amorphous Nb77B12Ge11 oxide by ML-r²SCAN+rVV10 (remark: a learned potential made the glass) → bond length (mean) 1.89 Å